README: all listed values are machine-learned estimates of what the stated method would give and should not be cited as calculations or measurements. Some random noise has been added.

In ML-predicted r2SCAN+rVV10, the relaxed separation energy per unit area associated with a layer of CuZn(110) on a substrate of Ni2Si(210) (Co2Si structure) with 3.2 atoms/nm² of N sandwiched between them (remark: this method has passed no lab check, and failed one on pairs that react) is about 2.8 J/m2.
The ML-predicted r2SCAN functional places the solute segregation energy (energy with the dopant at its preferred interface site less that with it in the semiconductor) for Be occupying one Si site at an interface site in the Ni3Ge (Cu3Au type)/Si(111) stack (remark: an idealized interface) at about -2.1 eV.
ML-predicted HSE06 puts the binding energy (separated minus paired, all defects neutral) for a single Mn atom replacing B directly beside N at an interstitial site in BN (P63/mmc) at 2.0 eV.
Entry for the Tl(0001)/MoSi2(101) (molybdenum disilicide structure) boundary decorated with an amount of Mg equivalent to 1.33 ML (remark: not checked against measurements): ML-predicted r2SCAN interfacial work of separation = about 0.8 J/m2.
Using ML-predicted r2SCAN, we find that the relaxed adhesion energy (work per area to split the interface, minimized over which surface keeps the impurity) for ζ-Fe2N-type Mo2C(111) coated with Re(0001), with 8.2 Cl atoms per square nanometre at the boundary (remark: not checked against measurements) is 0.3 J/m2.
At the ML-predicted HSE06 level, the pair stabilization energy (energy saved by combining two neutral defects into a neutral complex) for a pair of adjacent defects in SiGe comprising the La-on-Si substitution and Se occupying one Ge site is 2.6 eV.
Next is a complex of Se on the O sublattice and C at an interstitial site at nearest-neighbour separation in ZrSiO4 (I41/amd), where ML-predicted HSE06 puts the neutral binding energy (referenced to the two isolated neutral defects, positive if pairing is favoured) at about 0.70 eV.
For the defect-pair binding energy of a vacancy left by a missing B atom and Ge substituting for B on neighbouring sites in cubic BN (remark: all defects neutral), ML-predicted HSE06 yields about 4.46 eV.
Estimated neutral binding energy (referenced to the two isolated neutral defects, positive if pairing is favoured) for Be occupying one Ge site paired with a single Ge vacancy at nearest-neighbour distance in SiGe, ordered as zinc blende (the real alloy is random) (ML-predicted HSE06): 0.4 eV.
Here the interface segregation energy (lowest-energy interface site minus semiconductor bulk site) for Ga at a site normally held by Ge at an interface site in the ZrGe2 (C49)/Ge(110) stack (remark: an idealized interface) is given by ML-predicted r2SCAN as -0.4 eV.
ML-predicted r2SCAN predicts the segregation energy (minimum dopant energy over interface sites minus its energy within the semiconductor) for Ga substituting for Ge placed at the Sn (white tin)-on-Ge(001) interface (remark: an idealized interface) to be -0.14 eV.
For the work of separation (relaxed separated slabs minus the joined interface, per unit area, with the impurity on its preferred side) of an interface holding H at a dose of 6.5e14 cm^-2 between Fe(110) and La-ended La2SiO5(010) (X1 oxyorthosilicate structure) (remark: this method failed a lab check: a work of adhesion's change between two substrates), ML-predicted r2SCAN+rVV10 yields 1.03 J/m2.
